These calculated values have been blurred a little, so none is exact.

For a pair made of phosphorus-site sulfur and phosphorus-site oxygen in zinc-blende gallium phosphide (F-43m) (remark: the host may rearrange around O_P–S_P(0)), the Eb (neutral defects, energy cost of separating the pair) expected from approximate HSE06 is about 1.24 eV.
In the case of a pair made of a substitutional indium dopant and a substitutional indium dopant in diamond cubic silicon, the Eb (In_Si^{0} + In_Si^{0} ⇌ (In_Si-In_Si)^{0}, energy cost of separating the pair) from approximate HSE06 is 1.29 eV.
We consider SrVO3 on AlAs(001) (remark: this method failed its lab check), for which the approximate r²SCAN with HSE06 band edges n-type SBH is 0.9 eV.
What does approximate HSE06 with spin–orbit coupling give for the ΔΦBn of Ga_Si in the film at the a-Ti0.50Si0.50/Si interface (wide sample 6, site 10, coordination: 5 Ti, 3 Si)? -0.09 eV.
For a system consisting of migration of the vanadium interstitial in lanthanum aluminate (R-3c, rhombohedral, doubly positive, unpaired electrons: 3), the approximate r2SCAN migration barrier Em in the [1 2 -1] direction is 0.89 eV.
For a system consisting of substitutional P on Si site 2 (2 Ti and 4 Si neighbors) in the film of the amorphous Ti0.50Si0.50/Si contact (sample 8), the approximate r²SCAN (Ansatz, on VASP's structure) energy change on segregation from the bulk is about -0.23 eV.
For migration of the Pt_Ag–V_Ag pair in silver (Fm-3m, fcc), the E_f^vac at the approximate r2SCAN level of theory is 0.49 eV.
With the approximate r²SCAN (Ansatz, unrelaxed) functional, the ΔΦBn for P for Si in plane 2 (site 4, with 1 Ni and 4 Si as neighbours) at a contact of amorphous Ni0.50Si0.50 on Si, sample 2 works out to about -0.4 eV.
The short answer is that the approximate HSE06 (VASP, unrelaxed, k points: 4) ΔΦBn for a-Ti0.33(Si,Ge)0.67/Si0.5Ge0.5 interface model 4 with Se_Ge in plane 4 (site 3, first shell of 1 Ge and 3 Si) is about -0.37 eV.
At the approximate HSE06 level, the metastable (4+/5+) thermodynamic transition level below the conduction band edge for a pair made of aluminum-site silicon and oxygen-site carbon in α-alumina (R-3c) (remark: C_O–Si_Al(+5) has rearranged away from the named sites; C_O–Si_Al(+5) may not be converged; the host may rearrange around C_O–Si_Al(+5)) is 6.5 eV.
With the approximate HSE06 functional, the migration barrier Em in the [0 0 1] direction for migration of the sodium interstitial in germanium dioxide (P42/mnm, rutile, singly positive) works out to about 0.21 eV.
Note on Si migration by the vacancy mechanism in GaP (F-43m, zinc-blende, on Ga's site, paired with a vacancy of Ga, charge -2): max. ETS over solute jumps with approximate r2SCAN is 2.76 eV.
Entry for the hexagonal Dy(10-11)/cubic BAs(110) contact (remark: this method failed a lab check: a barrier's change between two metals on one substrate; 4f levels left out): approximate r²SCAN+rVV10 with HSE06 band edges p-type SBH = about 0.61 eV.
The approximate r2SCAN data give the segregation energy from bulk Si for the Ge/Si(110) heterojunction with Sb on an interfacial Ge or Si site (impurity sheet density 0.8×10¹⁴ cm⁻²) as about 0.00 eV.
Checked the approximate r²SCAN (VASP, relaxed, spin orbit: False) energy change on segregation from the bulk for Sn for Si in the film (site 9, with 7 Ti and 2 Si as neighbours) at a contact of amorphous Ti0.62Si0.38 on Si, sample 3 and got 0.75 eV.
